Values estimated by a neural network for materials that may not exist (not first-principles results):

Calculations on Ga<sub>2</sub>Pt<sub>3</sub>Sb [#62] with ML-r2SCAN yield a compression modulus of 146 GPa.
Calculations on MgBr<sub>2</sub> [#227] with ML-HSE06 yield a predicted electronic band gap of 5.4 eV.